Neural-network predictions for real and hypothetical materials

- F₃Ni₄Ge₄ (#71), Ge–Ni antisite pair, charge: 0: ML-r²SCAN ΔE for site exchange of a nearby atom pair 1.59 eV
- TiRuCoAl (F-43m), (110) surface: ML-RPBE E_ads of NH₂ (RPBE) -0.70 eV
- Li₃Tm₄Te₈ (#71): ML-r2SCAN+rVV10 (remark: without LO-TO splitting) ω_max(Γ) 249 cm-1
- a-Ca₂₀Si₁₅.₉La₄.₉O₅₉.₂: ML-r2SCAN+rVV10 (remark: a learned potential made the glass) modulus of elasticity 75 GPa
- Al2MoO6 (Pm): ML-HSE06 predicted bandgap 2.98 eV
- amorphous germanium-selenium-sulfur (32 at.% Ge, 51 at.% Se and 17 at.% S): ML-r²SCAN (remark: a learned potential made the glass) ε_s 7.5
- In₃Ni on an amorphous Al₂O₃ substrate: ML-r²SCAN (remark: a learned potential made the glass; this method failed a lab check) effective metal work function 4.00 eV
- TaCr₃ (#71), (010) surface plane: ML-r2SCAN+rVV10 E_surf 3.11 J/m²
- Co8InGa7O16 (C2/m), (010) surface: ML-r²SCAN E_surf 0.89 J/m²
- amorphous tin-tantalum-antimony alloy (39 at.% Sn, 30 at.% Ta and 31 at.% Sb): ML-r2SCAN+rVV10 (remark: a learned potential made the glass) energy of formation 0.16 eV per atom
- AuSbTe (Pbca): ML-r²SCAN ħω_p 1.70 eV
- Au₃Hf on an amorphous SiO₂ substrate: ML-r²SCAN (remark: a learned potential made the glass) rigid work of separation 0.51 J/m²
- Ti₇Al₈Si₈W (#139), (102) surface plane: ML-r²SCAN E_surf 1.76 J/m²
- Mo₃Ga₂N₂ (#187), neutral nitrogen monovacancy, N-rich limit: ML-r²SCAN ΔE_f 0.91 eV
- K₈Ba₄Y₄Se₁₁SI₃Br (#11): ML-HSE06 predicted bandgap 2.76 eV
- HgCrPuO₆ (#15): ML-r2SCAN+U predicted bandgap 1.06 eV
- Ba₂ZrO₃(TeO₃) (#8): ML-r²SCAN bulk modulus B 92 GPa
- Mg2Nb3Pt23 (R-3m): ML-r²SCAN bulk modulus B 246 GPa
- a-Al₂₃.₄Y₁₉.₁O₄₄.₈N₁₂.₆: ML-r²SCAN (remark: a learned potential made the glass) ΔE_f -2.92 eV per atom
- Au(001) deposited on pseudobrookite-structured Ta₃N₅(011): ML-r2SCAN+rVV10 (remark: this method failed a lab check) work of interfacial separation per unit area 1.12 J/m²
- CaGa₂AlON₃ (#186): ML-r²SCAN total (electronic + ionic) dielectric constant 10.2
- a-Si₂₅.₅Y₇.₈La₅.₉O₃₉.₅N₂₁.₃: an ML model of a learned potential density (d) 3.92 g/cm³
- cubic Xe(110)/trigonal MgI₂(0001) interface: ML-r2SCAN+rVV10 (remark: this method failed a lab check) interface separation energy 0.12 J/m²
- InGaP₂(001)–Sr₅Ge₃ interface: ML-r²SCAN interface energy per unit area -0.78 J/m²
- Zr₂Sb₂S₇ (#44): ML-r2SCAN+rVV10 bulk modulus B 29.8 GPa
- Os2Mo2C3 (P2/m): ML-r²SCAN intrinsic resistivity at 300 K 17.9 micro-ohm cm
- PbSe (Fm-3m), interstitial Pb, in the growth that favours it most: ML-r2SCAN+rVV10 with HSE06 band edges (remark: further charges may be stable) formation energy with the Fermi level at midgap 1.91 eV
- Mo₃Rh on an amorphous HfSiO₄ substrate: ML-r²SCAN (remark: a learned potential made the glass; this method failed a lab check) effective metal work function 4.29 eV
- interface of SrₓCa₁₋ₓSnO₃ (x = 0.5) with KNbO₃ on LaScO₃(001): an ML model of a dielectric-dependent hybrid + spin-orbit coupling (remark: this method failed a lab check) valence-band offset (first layer minus the second layer) -0.79 eV
- LaBO3 (Pnma): ML-HSE06 predicted bandgap 6.62 eV
- BeSi14Rh2C6 (P63/mmc): ML-r²SCAN bulk modulus B 170 GPa
- Ag2ZnSiTe2Se2 (C2), (11-1) surface: ML-r2SCAN+rVV10 E_surf 0.43 J/m²